Output of a DFT surrogate for possibly hypothetical materials (not first-principles results).

| Crystal | Space group | Functional | Bulk modulus B_0 [GPa] |
|---|---|---|---|
| ScNbB4 | Immm | ML-r2SCAN meta-GGA | 250 |